Within an ML model of a dielectric-dependent hybrid+SOC, the PbSnO3/KNbO3 interface, coherently strained to (001)-oriented BaZr0.75Sn0.25O3 (remark: this method failed a lab check) is found to have a valence-band edge of PbSnO3 above that of KNbO3 of 0.12 eV.
Within an ML model of a dielectric-dependent hybrid+SOC, LaScO3/BaSnO3 on Sr0.5Ca0.5HfO3(001) (remark: this method failed a lab check) is found to have a valence-band edge of LaScO3 above that of BaSnO3 of 0.61 eV.
β-In0.25Ga1.75O3/β-Al0.75In0.5Ga0.75O3 on β-Al0.5Ga1.5O3(001) was studied in an ML model of a dielectric-dependent hybrid+SOC (remark: this method failed a lab check), where its valence-band edge of β-In0.25Ga1.75O3 above that of β-Al0.75In0.5Ga0.75O3 equals -0.12 eV.
the BaZrO3/BaxPb1−xSnO3 (x = 0.5) interface, coherently strained to (001)-oriented SrZr0.25Hf0.75O3 was studied in an ML model of a dielectric-dependent hybrid+SOC (remark: this method failed a lab check), where its valence-band edge of BaZrO3 above that of Ba0.5Pb0.5SnO3 equals -0.28 eV.
the SrHfO3/Ba0.5Sr0.5Hf0.25Ti0.75O3 interface, coherently strained to (001)-oriented KNbO3 was studied in an ML model of a dielectric-dependent hybrid+SOC (remark: this method failed a lab check), where its valence-band edge of SrHfO3 above that of Ba0.5Sr0.5Hf0.25Ti0.75O3 equals -0.58 eV.
Within an ML model of a dielectric-dependent hybrid+SOC, the β-AlInxGa1−xO3 (x = 0.5)/β-AlGaO3 interface, coherently strained to (010)-oriented β-Al1.5In0.5O3 (remark: this method failed a lab check) is found to have a valence-band edge of β-AlIn0.5Ga0.5O3 above that of β-AlGaO3 of -0.03 eV.
Within an ML model of a dielectric-dependent hybrid+SOC, the SrSnO3/KTaO3 interface, coherently strained to (001)-oriented Sr0.5Pb0.5Zr0.75Ti0.25O3 (remark: this method failed a lab check) is found to have a valence-band edge of SrSnO3 above that of KTaO3 of -0.55 eV.
Within an ML model of a dielectric-dependent hybrid+SOC, the BaxCa1−xTiO3 (x = 0.5)/SrxPb1−xSnO3 (x = 0.5) interface, coherently strained to (001)-oriented NdScO3 (remark: this method failed a lab check) is found to have a valence-band edge of Ba0.5Ca0.5TiO3 above that of Sr0.5Pb0.5SnO3 of -0.28 eV.
Within an ML model of a dielectric-dependent hybrid+SOC, AgNbO3/LaAl0.5Sc0.5O3 on KNbO3(001) (remark: this method failed a lab check) is found to have a valence-band edge of AgNbO3 above that of LaAl0.5Sc0.5O3 of 0.86 eV.
the SrSnO3/YxBi1−xScO3 (x = 0.5) interface, coherently strained to (001)-oriented SrTiO3 was studied in an ML model of a dielectric-dependent hybrid+SOC (remark: this method failed a lab check), where its valence-band edge of SrSnO3 above that of Y0.5Bi0.5ScO3 equals -1.81 eV.
the SrZrxHf1−xO3 (x = 0.5)/PbTiO3 interface, coherently strained to (001)-oriented SrZrO3 was studied in an ML model of a dielectric-dependent hybrid+SOC (remark: this method failed a lab check), where its valence-band edge of SrZr0.5Hf0.5O3 above that of PbTiO3 equals -1.54 eV.
Within an ML model of a dielectric-dependent hybrid+SOC, the BaHfxTi1−xO3 (x = 0.5)/Ba0.5Sr0.5Zr0.5Sn0.5O3 interface, coherently strained to (001)-oriented LaAl0.5Y0.5O3 (remark: this method failed a lab check) is found to have a valence-band edge of BaHf0.5Ti0.5O3 above that of Ba0.5Sr0.5Zr0.5Sn0.5O3 of 0.54 eV.
NaTaO3/SrZr0.25Sn0.75O3 on Sr0.5Pb0.5Zr0.5Sn0.5O3(001) was studied in an ML model of a dielectric-dependent hybrid+SOC (remark: this method failed a lab check), where its valence-band edge of NaTaO3 above that of SrZr0.25Sn0.75O3 equals 0.58 eV.
the BaxSr1−xHfO3 (x = 0.5)/La0.5Bi0.5In0.5Y0.5O3 interface, coherently strained to (001)-oriented NdGaO3 was studied in an ML model of a dielectric-dependent hybrid+SOC (remark: this method failed a lab check), where its valence-band edge of Ba0.5Sr0.5HfO3 above that of La0.5Bi0.5In0.5Y0.5O3 equals -1.27 eV.
Within an ML model of a dielectric-dependent hybrid+SOC, the β-(AlxIn1−x)2O3 (x = 0.75)/β-(AlxGa1−x)2O3 (x = 0.625) interface, coherently strained to (001)-oriented β-In0.5Ga1.5O3 (remark: this method failed a lab check) is found to have a valence-band edge of β-Al1.5In0.5O3 above that of β-Al1.25Ga0.75O3 of -0.12 eV.
Within an ML model of a dielectric-dependent hybrid+SOC, SrHf0.5Ti0.5O3/KTaO3 on GdScO3(001) (remark: this method failed a lab check) is found to have a valence-band edge of SrHf0.5Ti0.5O3 above that of KTaO3 of 0.01 eV.
the β-Al0.25In0.25Ga1.5O3/β-(AlxIn1−x)2O3 (x = 0.75) interface, coherently strained to (010)-oriented β-Al0.5In0.5GaO3 was studied in an ML model of a dielectric-dependent hybrid+SOC (remark: this method failed a lab check), where its valence-band edge of β-Al0.25In0.25Ga1.5O3 above that of β-Al1.5In0.5O3 equals 0.28 eV.
the SrZrxSn1−xO3 (x = 0.75)/YLuO3 interface, coherently strained to (001)-oriented KNbO3 was studied in an ML model of a dielectric-dependent hybrid+SOC (remark: this method failed a lab check), where its valence-band edge of SrZr0.75Sn0.25O3 above that of YLuO3 equals -1.05 eV.
the CaZrxGe1−xO3 (x = 0.5)/PbHfxTi1−xO3 (x = 0.25) interface, coherently strained to (001)-oriented NdScO3 was studied in an ML model of a dielectric-dependent hybrid+SOC (remark: this method failed a lab check), where its valence-band edge of CaZr0.5Ge0.5O3 above that of PbHf0.25Ti0.75O3 equals -1.54 eV.
Within an ML model of a dielectric-dependent hybrid+SOC, β-AlIn0.5Ga0.5O3/β-Al1.5Ga0.5O3 on β-In0.25Ga1.75O3(010) (remark: this method failed a lab check) is found to have a valence-band edge of β-AlIn0.5Ga0.5O3 above that of β-Al1.5Ga0.5O3 of 0.06 eV.
the β-AlGaO3/β-(AlxGa1−x)2O3 (x = 0.375) interface, coherently strained to (−201)-oriented β-Al0.25Ga1.75O3 was studied in an ML model of a dielectric-dependent hybrid+SOC (remark: this method failed a lab check), where its valence-band edge of β-AlGaO3 above that of β-Al0.75Ga1.25O3 equals -0.07 eV.
Within an ML model of a dielectric-dependent hybrid+SOC, β-Al1.5Ga0.5O3/β-AlIn0.25Ga0.75O3 on β-Ga2O3(010) (remark: this method failed a lab check) is found to have a valence-band edge of β-Al1.5Ga0.5O3 above that of β-AlIn0.25Ga0.75O3 of -0.04 eV.
Within an ML model of a dielectric-dependent hybrid+SOC, the LaGaxSc1−xO3 (x = 0.75)/KxAg1−xTaO3 (x = 0.5) interface, coherently strained to (001)-oriented KTaO3 (remark: this method failed a lab check) is found to have a valence-band edge of LaGa0.75Sc0.25O3 above that of K0.5Ag0.5TaO3 of -0.20 eV.
the β-AlxIn1−xGaO3 (x = 0.75)/β-Al1.25In0.5Ga0.25O3 interface, coherently strained to (001)-oriented β-Ga2O3 was studied in an ML model of a dielectric-dependent hybrid+SOC (remark: this method failed a lab check), where its valence-band edge of β-Al0.75In0.25GaO3 above that of β-Al1.25In0.5Ga0.25O3 equals 0.07 eV.